Neural-network predictions for materials that may not exist

Calculations on VSb2/CdSe(000-1) with ML-r²SCAN with HSE06 band edges (remark: this method failed a lab check) yield an n-type SBH of 0.29 eV.
With ML-r2SCAN, we obtain for Sn8Ag2Ni3In6Th7La4 (space group C2, no. 5) an unscreened plasma frequency of 1.72 eV.
With ML-r2SCAN, we obtain for the (10-11) surface plane of Zr6Hf6Sb3N4 (space group P3, no. 143) an adsorption energy E_ads of C at the r2SCAN level of 0.73 eV.
With ML-r2SCAN, we obtain for GeTa2O7 (space group Cm, no. 8) an optical dielectric constant of 4.33.
With ML-r2SCAN, we obtain for Al3CoO6 (space group Pc, no. 7) (T/K = 300) a lattice thermal conductivity κ_pure of isotopically pure material of 27.7 W/mK.
With ML-r²SCAN+rVV10, we obtain for the (100) surface plane of BiSb3O6 (space group P21/m, no. 11) (from the bulk band edges) an ionisation energy of 5.24 eV.
With ML-r2SCAN, we obtain for Nb6C5/AlGaN2(000-1) a specific interfacial energy of -0.13 J m⁻².
With ML-r²SCAN+rVV10 with HSE06 band edges, we obtain for hexagonal MoC(10-10) on hexagonal Mg3BN3(10-10) (remark: this method failed a lab check) an n-type SBH of 1.09 eV.
Calculations on amorphous Ge51Al22Mg20Ti7 oxynitride with 28% N with ML-r2SCAN (remark: a learned potential made the glass) yield a formation energy E_f of -2.05 eV per atom.
With an ML model of a dielectric-dependent hybrid+SOC, we obtain for the junction between LaxBi1−xScO3 (x = 0.5) and KTaO3 grown on KTa0.75Nb0.25O3(001) (remark: this method failed a lab check) a conduction-band edge of KTaO3 above that of La0.5Bi0.5ScO3 of -1.02 eV.
With ML-r2SCAN, we obtain for Zr2RaS5 (space group C2/m, no. 12) a direction-averaged phonon thermal conductivity of the isotopically pure crystal at 300 K from the Boltzmann transport equation with r2SCAN of 1.27 W/mK.
With ML-r2SCAN, we obtain for W5Ge3 (space group Immm, no. 71) a direction-averaged coefficient of linear thermal expansion (CLTE) at 300 K of 7.8 10⁻⁶/K.
With ML-r2SCAN, we obtain for Ta4Mg5O15 (space group P1, no. 1) an electron band mass of 2.36 m₀.
With an ML model of a learned potential, we obtain for melt-quenched amorphous Se0.46Ge0.4As0.14 a dens. of 4.57 g/cm^3.
With ML-HSE06, we obtain for Pt2GeAsSe2 (space group P21, no. 4) a predicted band gap of 0.00 eV.
Calculations on the (100) surface of Ru3Ga2Ge (space group Cmmm) with ML-r2SCAN yield a workfunction of 4.72 eV.
Calculations on tetragonal NbAs(001) on tetragonal HfO2(100), lattice match 3 with ML-r²SCAN+rVV10 with HSE06 band edges (remark: this method failed a lab check) yield an n-type SBH of 1.78 eV.
With ML-r²SCAN+rVV10, we obtain for VTeS (space group C2/m, no. 12) an unscreened plasma frequency of 2.43 eV.
Calculations on S migration by the vacancy mechanism in HfS2 (space group P-3m1) (charge: -2, path: the easiest) with ML-r²SCAN+rVV10 on a learned potential's paths yield an E_mig of 1.74 eV.
With ML-PBEsol, we obtain for the (10-10) surface plane of SnCuY (space group P63/mmc, no. 194) a workfunction of 3.10 eV.
With ML-r²SCAN+rVV10 with HSE06 band edges, we obtain for cubic RbF(100)/cubic AlAs(111)A, lattice match 3 a valence-band edge of RbF above that of AlAs of -5.31 eV.
Calculations on VB/GaP(110) with ML-r2SCAN yield a specific interfacial energy of 1.86 J m⁻².
Calculations on NiSb/O-terminated diamond(100) with ML-r2SCAN yield a specific interfacial energy of -0.99 J m⁻².
With ML-r²SCAN+rVV10, we obtain for the ML Sb2Te3/Ru(0001) interface an unrelaxed work of separation W_sep of 1.99 J m⁻².